Learned estimates of DFT results for known or invented materials (not calculations)

ML-r2SCAN+rVV10 gives 2L-TaTe$_{2}$I$_{2}$ (remark: this method failed a lab check) an interlayer separation energy of 0.243 J/m2. ML-r2SCAN+rVV10 predicts that 2L-TiTeSe$_{4}$ (remark: this method failed a lab check) has an interlayer separation energy of 0.293 J/m2. ML-r2SCAN+rVV10 gives bilayer NaInI4O12 (remark: this method failed a lab check) an interlayer separation energy of 0.756 J/m2. ML-r2SCAN+rVV10 predicts that bilayer InSiS3 (remark: this method failed a lab check) has an interlayer separation energy of 0.242 J/m2.